Formula  Space group  Case  Theory  Remark  Result
F-terminated diamond(111)/Rh interface  -  -  ML-r2SCAN with HSE06 band edges  this method failed a lab check  n-type Schottky barrier height 1.3 eV
Li3YTi2Ta2S12  Pn-3  (100) surface  ML-DFT-r2SCAN  -  surface energy σ 0.4 J/m²
LiTaO3(11-20) (R3c)/Si2CN4(100) (Aea2) interface  -  -  ML-r2SCAN+rVV10  this method failed a lab check  work of separation 2.0 J/m²
amorphous Hf51Zn9S22Te18  -  -  ML-r2SCAN+rVV10  a learned potential made the glass  dens. 10.3 g/cc
interface between a-Sc0.8Zn0.2O1.4 and GaN  -  -  ML-r2SCAN with hybrid band edges  a learned potential made the glass; this method failed a lab check  conduction band offset ΔEc (positive if lower in GaN) 1.5 eV
Au4 Ba1 La2 Sr1  Im-3m, #229  -  ML-DFT-r2SCAN  -  G 20 GPa
K1 O6 Sb2 Ta1 (10-10) surface  P-3m1, #164  -  ML-DFT-r2SCAN  -  ionization energy 5.5 eV
BaNpF6  Fm-3m  -  ML-r2SCAN+U  -  enthalpy of formation -3.9 eV atom⁻¹